formula  space group  functional  distance to the next conduction band [eV]
Tl2Ca2Mo3O12  P2_13, no. 198  ML-r2SCAN meta-GGA  0.00
C13H20FN3O2  P-1, no. 2  ML-r2SCAN+rVV10  0.08
Cs4PBr  C2/c, no. 15  ML-r2SCAN+rVV10  0.83
SrNa2(CO3)2  P-3, no. 147  ML-r2SCAN+rVV10  1.27
Rb2VSeS2  P-1, no. 2  ML-r2SCAN+rVV10  0.33
K3In2RhO6  C2/m, no. 12  ML-r2SCAN meta-GGA  0.87
Mo3NaNb4O12  P1, no. 1  ML-r2SCAN meta-GGA  0.24
Ba5SiO4Cl6  C2/c  ML-r2SCAN meta-GGA  0.25
PaSnMoAsI7  C222, no. 21  ML-r2SCAN+rVV10  0.09
AlPSe4  C2/c, no. 15  ML-r2SCAN+rVV10  0.48
S21H30CuF6Ag  Cmmm, no. 65  ML-r2SCAN+rVV10  0.21
SrIn2S4  I422  ML-r2SCAN+rVV10  1.29
Mn4(C2O4)(PO4)2  P21/c  ML-r2SCAN meta-GGA  0.07
RbLiScBr5  C2/c, no. 15  ML-r2SCAN+rVV10  0.05
Rb3HTe  Pm-3m, no. 221  ML-r2SCAN+rVV10  0.14
Y7Zr24WN41  P3, no. 143  ML-r2SCAN meta-GGA  0.16